Estimates from a network trained on simulations (not calculations):

We ran ML-r2SCAN+rVV10 on bilayer Ta3SeI7 (remark: this method failed a lab check) and found that its separation work is 0.26 J m⁻².

We ran ML-r²SCAN on a (103)-oriented IrFe2 surface (P-4m2) and found that its γ_surf is 2.5 J m⁻².

When the (0001) surface of Zr2C (R-3m) is calculated with an ML model of the study of adsorption in HSE06+D4 (starting from r2SCAN's structures), the ΔE_O* (HSE06+D4) is -3.6 eV.

We ran ML-r2SCAN+rVV10 on MnC6N2H4F2 (P21) and found that its formation energy is -0.5 eV per atom.

We ran ML-r²SCAN on CdV4Se8 (F-43m) and found that its bulk modulus is 61 GPa.

We ran ML-HSE06 on Sn2GdGa3HfSi2O14 (C2) and found that its ε(0) is 22.

We ran ML-r2SCAN with HSE06 band edges on the V3Ir/CdTe(001) contact (remark: this method failed a lab check) and found that its n-type barrier height is 0.5 eV.

When Ba6Bi2SbAs (P21/c) is calculated with ML-r2SCAN+rVV10, the shear modulus of elasticity is 9 GPa.

We ran ML-r2SCAN+rVV10 on BL Mn2SbS2 (remark: this method failed a lab check) and found that its separation work is 0.46 J m⁻².

We ran ML-r2SCAN+rVV10 on BL Nb3TeI7 (remark: this method failed a lab check) and found that its separation work is 0.26 J m⁻².

When the junction between β-Ga2O3 and β-Al0.5In0.5GaO3, coherently strained to (010)-oriented β-Al0.75Ga1.25O3 is calculated with an ML model of a dielectric-dependent hybrid+SOC (remark: this method failed a lab check), the conduction band offset (β-Al0.5In0.5GaO3 relative to β-Ga2O3) is -0.2 eV.

We ran ML-HSE06 on an iron-for-nickel substitution (FeNi) in RbNaNiAs2 (Cmcm) (remark: further charges may be stable) and found that its trap level E_t − E_v (+/0) is 0.5 eV.

When a neutral vacant cobalt site (VCo) in La4CoOSe6 (P63mc) (Co-rich growth conditions) is calculated with ML-r²SCAN, the defect formation enthalpy ΔH_f is 1.3 eV.

We ran ML-r2SCAN+rVV10 with HSE06 band edges on the cubic SrS(100)/cubic Mg3NF3(100) heterointerface and found that its valence band offset (SrS relative to Mg3NF3) is 0.6 eV.

When CuAg2Sn (Fm-3m) is calculated with ML-r²SCAN, the formation energy is 0.1 eV per atom.

We ran ML-r²SCAN on the HfNi2Ga/BeTe(001) contact and found that its interface energy E_int is 0.6 J m⁻².

When the Ru(0001)/NbSi2(0001) interface is calculated with ML-r2SCAN+rVV10 (remark: this method failed a lab check), the work of interfacial separation per unit area is 5.3 J m⁻².

When single-layer InSe/Rh(111) is calculated with ML-r2SCAN+rVV10 with HSE06 band edges (remark: this method failed a lab check), the n-type barrier height is 0.5 eV.

When a (11-1)-oriented Y5Mn4S14 surface (P1) is calculated with ML-r2SCAN+rVV10, the γ_surf is 0.8 J m⁻².

We ran ML-r2SCAN on a learned potential's paths on barium diffusion via vacancies in BaGeSi3O9 (P-6c2) (ion charge: 2, path: the easiest) and found that its activation barrier for hopping is 1.7 eV.

When a (110)-oriented Co2IrZn surface (Fm-3m) is calculated with ML-r²SCAN, the adsorption energy of CO calculated with the r²SCAN functional is -2.1 eV.

We ran ML-TASK on WAs2Se2 (R3m) and found that its estimated bandgap is 1.1 eV.

We ran ML-r²SCAN on amorphous HfSiO4 covered by crystalline WZr (remark: a learned potential made the glass) and found that its unrelaxed W_ad is 2.8 J m⁻².

When AlGa8TeAs9 (Pm) is calculated with ML-HSE06, the estimated bandgap is 1.0 eV.